Compound & Symmetry & System & Functional & Remark & Acceptor level (-/0) above E$_{v}$ [eV] \\
\hline
ZrS$_{2}$ & R-3m & Nb$_\text{Zr}$ defect & ML-HSE06 hybrid DFT & further charges may be stable & 1.50 \\
GaNaTe2 & Pna2_1, #33 & Li(Ga) center & ML-r2SCAN with HSE06 band edges & further charges may be stable & 0.55 \\
CdSnAsP & I212121 & Al on Sn's site & ML-r2SCAN+rVV10 with HSE06 band edges & further charges may be stable & 0.01 \\
CdSiAsP & Cc & Al on Si's site & ML-r2SCAN with HSE06 band edges & further charges may be stable & 0.01 \\
In$_{2}$CaO$_{4}$ & Fd-3m & Mg$_\text{In}$ defect & ML-r2SCAN with HSE06 band edges & further charges may be stable & 1.13 \\
Rh$_{3}$YO$_{6}$ & C2/m & Y$_\text{Rh}$ defect & ML-r2SCAN with HSE06 band edges & further charges may be stable & 2.82 \\
Na3Ag3W2O6F6 & R-3 & S on F's site & ML-HSE06 hybrid DFT & further charges may be stable & 1.50 \\
SiSnTe3As4 & Pmn21 & Si on As's site & ML-HSE06 hybrid DFT & further charges may be stable & 0.12 \\